crystal, symmetry, system, functional, remark, result
MoRh3Ca2, #123, -, ML-r2SCAN, -, G 46.2 GPa
Mg2Ga2O3, #12, -, ML-r2SCAN+U, -, G 57 GPa
Cd2HgTe3, #14, -, ML-r2SCAN and r2SCAN+rVV10, -, εs 14.4
Zn3Co–amorphous ZrO2 interface, -, -, ML-r2SCAN, a learned potential made the glass; this method failed a lab check, effective workfunction Φ_eff 3.85 eV
Sn4GeS10, #166, -, ML-r2SCAN+rVV10, -, bulk modulus B 37.0 GPa
V2Mo6Cr, #164, (10-11) slab, ML-RPBE, -, H adsorption energy (RPBE) -0.67 eV
PaInF6, P-1, -, ML-r2SCAN+U, -, mh 2.14 m_0
amorphous La0.8Hf0.2O1.6/InGaAs2 interface, -, -, ML-r2SCAN with hybrid band edges, a learned potential made the glass; this method failed a lab check, CBO (La0.8Hf0.2O1.6 relative to InGaAs2) 2.83 eV
Ir(100)/monolayer ZrSe2 contact, -, -, ML-r2SCAN+rVV10 with HSE06 band edges, this method failed a lab check, n-type barrier height 0.50 eV
Lu3Ga5O12 garnet, -, interstitial hydrogen atom, "an ML model of the study of a defect (r2SCAN, against HSE06's band edges)", further charges may be stable, "defect formation energy E_f (EF at midgap, most favorable chemical potentials) 0.67 eV"
Ba2Sc2Se5, #12, -, ML-G0W0 with spin-orbit coupling, -, estimated band gap 2.44 eV
YCu5(10-10)/AlGaAs2(001) [zincblende (100)] interface, -, -, ML-r2SCAN+rVV10, this method failed a lab check, interface separation energy 1.95 J m⁻²